ML-r2SCANh gives YInTeO6 (P-31c) a heat of formation of -2.15 eV atom⁻¹. ML-r2SCAN+rVV10 predicts that (O2)SrBr5 (C2) has a heat of formation of -0.97 eV atom⁻¹.